These calculated values have been blurred a little, so none is exact

approximate HSE06 hybrid DFT gives F_O-V_O in c-indium oxide a binding energy (positive if they attract) (F_O(+1) + v_O(+1) + e⁻ → F_O–v_O(+1)) of -0.51 eV.
approximate HSE06 hybrid DFT predicts that Li_Ga-Sc_Ga in gallium nitride (GaN) has a binding energy (positive if they attract) (Li_Ga(-1) + Sc_Ga(0) → Li_Ga–Sc_Ga(-1)) of -0.41 eV.
approximate HSE06 hybrid DFT predicts that In_Ga-N_As in gallium arsenide (GaAs) has a binding energy (positive if they attract) (In_Ga(0) + N_As(0) → In_Ga–N_As(0)) of 0.06 eV.
approximate r2SCAN meta-GGA predicts that interstitial sulfur (Sᵢ) diffusion in silicon carbide (SiC) (#216) (3C, 2+ charge state) has a migration barrier (in all three dimensions) of 1.84 eV.
approximate HSE06 hybrid DFT gives V_Sr-V_Sr in antiferrodistortive strontium titanate (remark: sensitive to the host's soft mode; the perfect host can distort, which the reference lacks; the host may rearrange around v_Sr–v_Sr(-1); the host may rearrange around v_Sr(0)) a binding energy (positive if they attract) (v_Sr(-1) + v_Sr(0) → v_Sr–v_Sr(-1)) of 1.2 eV.
approximate HSE06 hybrid DFT predicts that Hᵢ-Oᵢ in baddeleyite (zirconia) has a transition level above valence band (+1/-1) of 2.08 eV.
approximate HSE06 hybrid DFT predicts that Be_B-V_N in zincblende boron nitride (remark: v_N can rearrange into a lower defect) has a binding energy (positive if they attract) (Be_B(-1) + v_N(+3) → Be_B–v_N(+2)) of 2.45 eV.
approximate HSE06 hybrid DFT gives C_O-Y_Al in alpha-alumina a binding energy (positive if they attract) (C_O(+1) + Y_Al(0) → C_O–Y_Al(+1)) of 0.58 eV.
approximate HSE06 hybrid DFT predicts that Se_Si-Zn_Si in silicon (Si) has a binding energy (positive if they attract) (between neutral defects) of 3.23 eV.
approximate r2SCAN meta-GGA predicts that interstitial hafnium (Hfᵢ) diffusion in zinc sulfide (ZnS) (#216) (zinc-blende, 4+ charge state) (remark: In r2SCAN a form with the displaced host atom further from the guest, or the host further rearranged, lies up to 0.3 eV below the lowest compact form) has a migration barrier (in all three dimensions) of 0.74 eV.
approximate HSE06 hybrid DFT predicts that F_O-Mg_Hf in HZO (HfZrO₄) (#7) (ordered arrangement of the alloy atoms) has a binding energy (positive if they attract) (Fermi level at mid-gap) of 0.76 eV.
approximate HSE06 hybrid DFT predicts that C_O-Si_Ga in beta-gallium oxide has a binding energy (positive if they attract) (C_O(-2) + Si_Ga(+1) → C_O–Si_Ga(-1)) of 1.23 eV.
approximate HSE06 hybrid DFT predicts that Bi_Ge-Sn_Ge in germanium (Ge) has a binding energy (positive if they attract) (Bi_Ge(+1) + Sn_Ge(0) → Bi_Ge–Sn_Ge(+1)) of -0.02 eV.
approximate HSE06 hybrid DFT gives Ga_Al-Hf_Al in aluminum nitride (AlN) a binding energy (positive if they attract) (Ga_Al(0) + Hf_Al(+1) → Ga_Al–Hf_Al(+1)) of 0.06 eV.
approximate r2SCAN meta-GGA gives Se migration by the vacancy mechanism in ZnTe (F-43m) (zinc-blende, on Te's site, paired with a vacancy of Te, charge +2) a migration barrier (in all three dimensions) of 1.88 eV.
approximate HSE06 hybrid DFT predicts that Al_Ti-Nb_Ti in rutile titanium dioxide (#136) (remark: sensitive to the host's soft mode) has a binding energy (positive if they attract) (Al_Ti(+1) + Nb_Ti(+1) → Al_Ti–Nb_Ti(+2)) of 0.27 eV.
approximate HSE06 hybrid DFT predicts that Ga_Sn-Ga_Sn in tetragonal tin monoxide has a transition level above valence band (+2/0) of 0.38 eV.
approximate HSE06 hybrid DFT predicts that N_C-Cᵢ in carbon (C) (#227) has a binding energy (positive if they attract) (Fermi level at the valence band's top) of 1.87 eV.
approximate HSE06 hybrid DFT gives Si_La-Si_La in hexagonal lanthanum oxide (remark: the host may rearrange around Si_La–Si_La(-2)) a binding energy (positive if they attract) (Si_La(-1) + Si_La(-1) → Si_La–Si_La(-2)) of 0.89 eV.
approximate HSE06 hybrid DFT predicts that N on O's site next to Y on Zr's site in ZrSiO4 (I41/amd) has a binding energy (positive if they attract) (N_O(+1) + Y_Zr(-1) → N_O–Y_Zr(0)) of 0.19 eV.
approximate HSE06 hybrid DFT predicts that Hᵢ in rhombohedral lanthanum aluminate (#167) has a transition level above valence band (+1/-1) of 4.09 eV.
approximate HSE06 hybrid DFT predicts that Ca_Hf-Cuᵢ in monoclinic hafnium oxide has a transition level above valence band (-1/-3) of 5.39 eV.
approximate HSE06 hybrid DFT gives Si_Al-V_As in aluminum arsenide (AlAs) (remark: Si_Al–v_As can rearrange into a lower defect) a transition level above valence band (0/-1) of 1.57 eV.
approximate HSE06 hybrid DFT predicts that P_Si in hafnon (hafnium silicate) (remark: some electrons of P_Si(-3) may be the host's own; some electrons of P_Si(-5) may be the host's own; P_Si(-5) may not be converged) has a transition level above valence band (-3/-5) of 7.41 eV.
approximate HSE06 hybrid DFT predicts that N_O-S_O in zinc oxide (ZnO) (remark: N_O–S_O can rearrange into a lower defect) has a transition level above valence band (+2/+1) of 0.52 eV.
approximate HSE06 hybrid DFT gives V_As-V_Ga in CuAu-type InGaAs₂ (ordered arrangement of the alloy atoms) (remark: v_Ga can rearrange into a lower defect) a binding energy (positive if they attract) (v_As(+1) + v_Ga(-3) → v_As–v_Ga(-2)) of 1.56 eV.
approximate HSE06 hybrid DFT gives B on Mg's site next to Ga on Mg's site in MgO (Fm-3m) a transition level below conduction band (+2/0) of 1.31 eV.
approximate HSE06 hybrid DFT gives F on O's site next to a vacancy of N in Si2N2O (Cmc21) (remark: F_O–v_N(0) can rearrange into a lower defect; F_O–v_N can rearrange into a lower defect) a transition level above valence band (+2/0) of 2.19 eV.
approximate HSE06 hybrid DFT gives C_N-C_Si in beta-silicon nitride (remark: C_Si(-4) can rearrange into a lower defect; some electrons of C_Si(-4) may be the host's own; C_Si(-4) may not be converged) a binding energy (positive if they attract) (Fermi level at the conduction band's bottom) of -0.52 eV.
approximate HSE06 hybrid DFT gives Ge on Si's site next to a vacancy of Si in α-quartz SiO2 (P3221) (remark: Ge_Si–v_Si(-1) may not be converged; Ge_Si–v_Si can rearrange into a lower defect) a binding energy (positive if they attract) (Ge_Si(0) + v_Si(-1) → Ge_Si–v_Si(-1)) of 1.18 eV.